Properties predicted by machine learning for known or invented materials (not calculations):

ML-DD-RSH-CAM run on orthorhombic SiO2 (Ibam, orthorhombic), vacant O site (remark: further charges may be stable) finished: trap level Et − Ev (1-/0) = 9.34 eV
ML-r2SCAN+rVV10 with HSE06 band edges run on TaB(010) (Cmcm) contact to SrTiO3(100) (Pm-3m) (remark: this method failed a lab check) finished: Ec − EF at the interface = 0.32 eV
ML-r2SCAN run on cubic GaPdReFe (F-43m, cubic) finished: unscreened plasma frequency = 3.50 eV
ML-r2SCAN on a learned potential's paths run on orthorhombic AlAuCa (Pnma, orthorhombic), Al interstitial migration, path: the easiest finished: migration energy = 0.68 eV
ML-r2SCAN run on orthorhombic IrLaS3 (Pnma, orthorhombic) finished: r2SCAN electronic dielectric constant = 11.6
ML-RPBE run on TiNi3Zn2 (P-3m1), (11-22) surface finished: energy of hydrogen adsorption with the revised Perdew–Burke–Ernzerhof (RPBE) functional = -0.55 eV
ML-r2SCAN+U run on monoclinic NiKSbO4(001) surface (C2, monoclinic) finished: surface energy γ = 0.32 J/m²
ML-G0W0 with spin-orbit coupling run on monoclinic In2CdZnTe2As2 (P2/c, monoclinic) finished: estimated band-gap energy = 0.81 eV
ML-r2SCAN run on Ba2In5Si3 (Ibam) finished: unscreened plasma frequency = 3.85 eV
ML-HSE06 run on Zn2MnH6 (R3) finished: electronic contribution to the dielectric constant = 4.71
ML-r2SCAN run on Ba3Ag (I4/mmm), (116) surface finished: workfunction = 2.38 eV
ML-r2SCAN+rVV10 run on Cu(100) (Fm-3m) on top of BaSnO3(110) (Pm-3m), lattice match 3 (remark: this method failed a lab check) finished: interface separation energy = 1.55 J/m²
ML-r2SCAN run on tetragonal RuMoNb2(115) surface (P4/mmm, tetragonal) finished: workfunction = 4.07 eV
ML-r2SCAN+rVV10 run on monoclinic Mo3CsFr2O6F9 (Cc, monoclinic) finished: electron effective mass m* = 13.9 m_e
ML-HSE06 run on tetragonal AlGaCu2Se4 (I-42m, tetragonal), N-for-Se substitution (remark: further charges may be stable) finished: trap level Et − Ev (1-/0) = 0.28 eV
ML-r2SCAN run on amorphous Fe71B18Cu11 (remark: a learned potential made the glass) finished: energy of formation from the elements = 0.08 eV/atom
ML-r2SCAN+rVV10 with HSE06 band edges run on Pm-3m CoAl(110) on Cmcm Sr2Ta2O7(010) (remark: this method failed a lab check) finished: Ec − EF at the interface = 0.11 eV
ML-r2SCAN run on VRh/InAs(001) metal-semiconductor junction finished: areal energy density of the interface = 0.52 J/m²
ML-HSE06 run on lanarkite-type MoPb2O5 finished: electronic contribution to the dielectric constant = 4.15
ML-HSE06 run on cubic PrNaTe2 (Fd-3m, cubic), Ni-for-Pr substitution (remark: further charges may be stable; 4f levels left out) finished: trap level Et − Ev (0/1+) = 0.01 eV
an ML model of a learned potential run on a-Al2O3-Ta2O5-Ga2O3 (molar ratio 50:26:24) finished: ρ = 4.79 g cm⁻³
ML-r2SCAN run on rhombohedral Pd2NiGe4 (R-3m, rhombohedral) finished: compression modulus = 126 GPa
ML-r2SCAN+rVV10 with HSE06 band edges run on Pt3Te4(0001) (R-3m) contact to YInO3(10-10) (P63cm) (remark: this method failed a lab check) finished: Ec − EF at the interface = 1.69 eV
ML-r2SCAN run on orthorhombic TiScAgS4 (Cmc21, orthorhombic) finished: static dielectric constant = 45.2